Machine-learning estimates, not calculations

[ML-r2SCAN+rVV10] Pa(110) on a Bi2TeO5(100) substrate (remark: this method failed a lab check: work of separation): work of separation per unit area = 4.8 J m⁻²
[ML-r2SCAN+rVV10] F-43m GaSb(110) on Pnma PbBr2(100): work of separation per unit area = 0.3 J m⁻²
[ML-r2SCAN+rVV10] Ca2Ta2O7(110) on a SrSb2O6(10-11) substrate: work of separation per unit area = 0.9 J m⁻²
[ML-r2SCAN+rVV10] TiC(100) on a Ca2Sn(100) substrate (remark: this method failed a lab check: work of separation): work of separation per unit area = 1 J m⁻²
[ML-r2SCAN+rVV10] VB(010) on a Cu3AsS4(110) substrate (remark: this method failed a lab check: work of separation): work of separation per unit area = 2.9 J m⁻²
[ML-r2SCAN+rVV10] LaCuOS(001) on a MgAl2O4(100) substrate: work of separation per unit area = 1.4 J m⁻²
[ML-r2SCAN+rVV10] Tl2PtCl6(110) on an InI(111) substrate: work of separation per unit area = 0.3 J m⁻²
[ML-r2SCAN+rVV10] CaCl2(010) on a Ba2PbO4(001) substrate: work of separation per unit area = 0.4 J m⁻²
[ML-r2SCAN+rVV10] P-31c Ti3O(0001) on I4/mmm NbGa3(001): work of separation per unit area = 4.2 J m⁻²
[ML-r2SCAN+rVV10] Bi2Ir2O7(100) on a Cu2ZnGeS4(001) substrate (remark: this method failed a lab check: work of separation): work of separation per unit area = 1.5 J m⁻²
[ML-r2SCAN+rVV10] Rh2S3(010) on a KI(110) substrate: work of separation per unit area = 0.4 J m⁻²
[ML-r2SCAN+rVV10] Pm-3m SrTl(111) on P3121 BaZnO2(10-10) (remark: this method failed a lab check: work of separation): work of separation per unit area = 1.7 J m⁻²
[ML-r2SCAN+rVV10] Zn(0001) on a SrTl(110) substrate: work of separation per unit area = 1.3 J m⁻²
[ML-r2SCAN+rVV10] P3121 GaPO4(10-10) on P63/mmc CuAlO2(11-20): work of separation per unit area = 0.9 J m⁻²
[ML-r2SCAN+rVV10] Cu3Al(001) on a Ni3Si(111) substrate: work of separation per unit area = 3.8 J m⁻²
[ML-r2SCAN+rVV10] P42/mnm TaO2(100) on Pm-3m FeNi3(110): work of separation per unit area = 2 J m⁻²
[ML-r2SCAN+rVV10] HoRh(110) on a V3Sb(110) substrate: work of separation per unit area = 4 J m⁻²
[ML-r2SCAN+rVV10] Pt(100) on an AlInP2(112) [zincblende (110)] substrate (remark: this method failed a lab check: work of separation): work of separation per unit area = 3.6 J m⁻²
[ML-r2SCAN+rVV10] ZrSi2(001) on a LuPd(100) substrate: work of separation per unit area = 3 J m⁻²
[ML-r2SCAN+rVV10] cubic CdS(110) on an AgLaOS(102) substrate: work of separation per unit area = 0.7 J m⁻²
[ML-r2SCAN+rVV10] Fm-3m ScB12(100) on I4/mmm TaNi2(110): work of separation per unit area = 4.4 J m⁻²
[ML-r2SCAN+rVV10] Mo2B(001) on a WC(10-10) substrate: work of separation per unit area = 6.2 J m⁻²
[ML-r2SCAN+rVV10] Pm-3m ScPd3(100) on Pa-3 PdAs2(110): work of separation per unit area = 2.5 J m⁻²
[ML-r2SCAN+rVV10] Ti2O(10-10) on a CuSe2(010) substrate: work of separation per unit area = 4.4 J m⁻²